{"formula": "Zn₂MgBa₂ (11-1)", "sg": "C2/c", "xc": "ML-r²SCAN", "surface energy per unit area [J/m²]": 0.49}
{"formula": "Al₄CdAs₄S (010)", "sg": "Cm", "xc": "ML-r²SCAN", "surface energy per unit area [J/m²]": 0.72}